These calculated values have been blurred a little, so none is exact.

For N at the O position complexed with the O vacancy in cubic Y2O3, approximate DFT (r2SCAN) gives the relative energy of the most stable configuration found at 4.57 Å separation (q = +1, closest pair set to zero) as about 0.3 eV.
The approximate DFT (r2SCAN) number for the relative energy of the most stable configuration found at 4.19 Å separation (q = 0, closest pair set to zero) of F at the O position complexed with N at the O position in hafnon (HfSiO4) is 0.3 eV.
Turning to N at the O position complexed with P at the Ge position in α-quartz GeO2, the approximate DFT (r2SCAN) relative energy of the most stable configuration found at 3.63 Å separation (q = 0, closest pair set to zero) amounts to about 0.70 eV.
In this work, the relative energy of the most stable configuration found at 3.74 Å separation (q = +2, closest pair set to zero) for B at the Ga position complexed with F at the N position in wurtzite GaN (P63mc) at the approximate DFT (r2SCAN) level is about 1.16 eV.
Turning to F on O's site next to a vacancy of La in rhombohedral LaAlO3 (R-3c), the approximate DFT (r2SCAN) relative energy of the most stable configuration found at 4.56 Å separation (q = -2, closest pair set to zero) amounts to about 0.19 eV.
For C at the O position complexed with F at the O position in cubic In2O3, the relative energy of the most stable configuration found at 4.54 Å separation (q = -1, closest pair set to zero) at the approximate DFT (r2SCAN) level of theory is 0.7 eV.
In approximate DFT (r2SCAN), the relative energy of the most stable configuration found at 5.91 Å separation (q = -2, closest pair set to zero) associated with Be at the In position complexed with Cd at the In position in zinc-blende InP (F-43m) is about 0.09 eV.
For a system consisting of a vacancy of O next to a vacancy of Sc in cubic Sc2O3 (Ia-3), the approximate DFT (r2SCAN) relative energy of the most stable configuration found at 4.8 Å separation (q = -1, closest pair set to zero) is 1.4 eV.
With the approximate DFT (r2SCAN) functional, the relative energy of the most stable configuration found at 4.3 Å separation (q = -2, closest pair set to zero) for N on O's site next to N on O's site in rutile GeO2 (P42/mnm) works out to 0.11 eV.
Approximate DFT (r2SCAN) | F at the N position complexed with S at the N position in α-GaN | relative energy of the most stable configuration found at 4.5 Å separation (q = +3, closest pair set to zero) | -0.12 eV
The table lists the approximate DFT (r2SCAN) relative energy of the most stable configuration found at 4.56 Å separation (q = 0, closest pair set to zero) for S at the O position complexed with S at the O position in wurtzite ZnO (P63mc) as -0.09 eV.
For the relative energy of the most stable configuration found at 3.35 Å separation (q = 0, closest pair set to zero) for As at the Ge position complexed with N at the O position in rutile GeO2 (P42/mnm), the approximate DFT (r2SCAN) value is about 0.57 eV.
For reference, the approximate DFT (r2SCAN) relative energy of the most stable configuration found at 3.55 Å separation (q = +1, closest pair set to zero) for S on O's site next to Si on Ga's site in beta-Ga2O3 (C2/m) is -0.49 eV.
For a system consisting of N at the O position complexed with Y at the Hf position in HfO2 (Pca21), the approximate DFT (r2SCAN) relative energy of the most stable configuration found at 4.22 Å separation (q = -2, closest pair set to zero) is -0.4 eV.
The predicted relative energy of the most stable configuration found at 4.03 Å separation (q = +2, closest pair set to zero) for Ga at the In position complexed with the O vacancy in bixbyite In2O3 (Ia-3), using approximate DFT (r2SCAN), is about 0.51 eV.
Going by approximate DFT (r2SCAN), the relative energy of the most stable configuration found at 4.22 Å separation (q = -1, closest pair set to zero) for Al at the Y position complexed with N at the O position in cubic Y2O3 should be 0.09 eV.
The approximate DFT (r2SCAN) functional places the relative energy of the most stable configuration found at 3.98 Å separation (q = -1, closest pair set to zero) for Nb at the Mo position complexed with O at the S position in 2H-MoS2 at 0.3 eV.
